Machine-learning estimates, not calculations

ML-HSE06 predicts that chlorine in an interstitial position neighboring lithium in an interstitial position (Cl_i–Li_i) in β-Ga2O3 (space group C2/m) has a pair binding energy (positive = bound) for Cl_i^+ + Li_i^+ ⇌ (Cl_i–Li_i)^2+ of -0.08 eV.
ML-HSE06 predicts that selenium replacing oxygen neighboring lithium in an interstitial position (Se_O–Li_i) in alpha-quartz SiO2 (space group P3_221) (remark: shallow levels aren't counted) has a (+/-) transition level above the valence band of 6.2 eV.
ML-estimated HSE06 gives Ru on C's site next to interstitial Cr in 3C-SiC (space group F-43m) a pair binding energy (positive = bound) for Ru_C^2+ + Cr_i^2+ ⇌ (Ru_C–Cr_i)^4+ of -0.69 eV.
estimated HSE06 gives arsenic replacing nitrogen neighboring chlorine in an interstitial position (As_N–Cl_i) in hexagonal GaN a pair binding energy (positive = bound) for neutral pair from neutral constituents of 0.25 eV.